Task: estimate the ML-r2SCAN+rVV10 result for Si95N5 glass (density 2.519 g/cm³) (remark: a learned potential made the glass).
Answer: elastic modulus 128 GPa

Q: What does ML-HSE06 give for S1 Sc1 Te1 Zr2 [P3m1]?
A: The predicted VBM–CBM gap is 0.00 eV.

Task: estimate the ML-HSE06 result for a neutral S vacancy in Li2ZnGeS4 [Pmn21] (S-rich).
Answer: E_f 2.31 eV

Task: estimate the ML-r2SCAN+rVV10 with HSE06 band edges result for Al vacancy in AlInTeSe [Cc] (remark: further charges may be stable).
Answer: (-/0) charge transition level above the VBM 0.27 eV

Q: What does ML-r2SCAN+rVV10 give for 34.5In2O3–59.2GeO2–6.3Ga2O3 glass (mol%) (remark: a learned potential made the glass)?
A: The mass density (ρ) is 5.73 g/cc.

Task: estimate the ML-r²SCAN result for a dilute Zr solute in Mn [Im-3m].
Answer: solution energy relative to the elemental solute 0.33 eV

Task: estimate the ML-r²SCAN result for intermetallic MgZrAgZn [F-43m].
Answer: ΔHf -0.17 eV atom⁻¹

Q: What does ML-r²SCAN give for the (010) surface of Ga3TcC4 [Pmn21]?
A: The surface energy σ is 1.21 J/m^2.

Q: What does ML-r2SCAN, quasi-harmonic to first order give for yttrium ruthenium boride (YRu3B2) [P6/mmm]?
A: The direction-averaged linear expansion coefficient αL(300 K) computed with the r2SCAN functional is 8.0 ppm/K.

Q: What does ML-HSE06 with spin–orbit coupling give for the interface of In0.875Al0.125P0.25Sb0.75 with MgTe0.75Se0.25, pseudomorphic on GaSb(001) (remark: this method failed a lab check)?
A: The barrier height for electrons going from In0.875Al0.125P0.25Sb0.75 to MgSe0.25Te0.75 is 0.94 eV.

Q: What does ML-HSE06 give for Sr2ZnAsN [P21/m]?
A: The predicted VBM–CBM gap is 1.48 eV.

Task: estimate the ML-r²SCAN result for Ca3Zr2Pt7 [I41/a].
Answer: predicted VBM–CBM gap 0.00 eV

Q: What does ML-r2SCAN+rVV10 with HSE06 band edges give for C2/m Al2O3(100) on C2/m CuNbO3(110)?
A: The barrier height for holes going from Al2O3 to CuNbO3 is -1.62 eV.

Task: estimate the ML-r²SCAN result for Dy1 N4 Nd7 Te6 [Pnnm] (at 300 K).
Answer: lattice contribution to thermal conductivity in the isotopically pure limit 1.40 W m-1 K-1

Task: estimate the ML-r2SCAN with HSE06 band edges result for the Y3Si5/α-Ga2O3(0001) metal-semiconductor junction (remark: this method failed a lab check).
Answer: n-SBH 0.03 eV

Q: What does ML-r²SCAN give for the (100) surface of YNiBi [F-43m]?
A: The surface energy σ is 1.17 J/m^2.

Task: estimate the ML-r2SCAN+rVV10 with HSE06 band edges result for P3121 AlPO4(10-10) on P63/mmc WSe2(0001).
Answer: barrier height for holes going from AlPO4 to WSe2 -5.59 eV

Q: What does ML-r²SCAN give for Mg6Ti2VO5N4 [P2/c]?
A: The ΔHf is -2.34 eV atom⁻¹.

Q: What does ML-r2SCAN+rVV10 with HSE06 band edges give for Pnma CaSc2O4(001) on P63/mmc MoSe2(0001)?
A: The barrier height for holes going from CaSc2O4 to MoSe2 is -1.48 eV.

Q: What does ML-r2SCAN+rVV10 give for C14H15N3O [P21]?
A: The electron effective mass is 6.1 m₀.

Q: What does ML-r2SCAN+rVV10 give for orthorhombic platinum monogermanide (001)/cubic SrPd2(100) (remark: this method failed a lab check)?
A: The work of separation is 2.52 J/m^2.

Q: What does ML-r²SCAN give for SrMgCd2Au12Se2 [C2/m]?
A: The predicted VBM–CBM gap is 0.00 eV.

Q: What does ML-r2SCAN+rVV10 give for Si12Ge9Te39Se40 glass (remark: a learned potential made the glass)?
A: The elastic modulus is 15.2 GPa.

Task: estimate the ML-r2SCAN+U result for tin aluminum fluoride (SnAlF5) [Pmc21].
Answer: bulk modulus 43.4 GPa

Task: estimate the ML-r²SCAN result for intermetallic Zn4AgMg3 [Immm].
Answer: predicted VBM–CBM gap 0.00 eV

Task: estimate the ML-r²SCAN result for the (112) face of titanium tungsten nitride (Ti2W3N5) [C2/m].
Answer: workfunction 3.81 eV

Q: What does ML-r²SCAN give for MnIrRuAl [C2221]?
A: The rigidity modulus is 121 GPa.

Q: What does ML-r2SCAN and r2SCAN+rVV10 give for barium lanthanum sulfide (Ba3La2S6) [I4/mmm]?
A: The ε(0) is 18.5.

Q: What does ML-r2SCAN+rVV10 give for Pm-3m KMgF3(100) on R-3m RbLuO2(0001), fit 2 (remark: this method failed a lab check)?
A: The work of separation is 0.24 J/m^2.

Q: What does ML-PBEsol give for the (101) face of intermetallic FeBaSn2 [P4/mmm]?
A: The workfunction is 3.35 eV.

Task: estimate the ML-r2SCAN+rVV10 result for platinum titanium oxide (Pt2TiO6) [C2/m] (at 300 K).
Answer: lattice contribution to thermal conductivity in the isotopically pure limit 32.1 W m-1 K-1

Task: estimate the ML-r2SCAN with HSE06 band edges result for a substitutional indium impurity at the magnesium site (InMg) in Mg3 S2 Te1 [Immm] (in the growth that favours it most) (remark: further charges may be stable).
Answer: defect formation energy at mid-gap 0.45 eV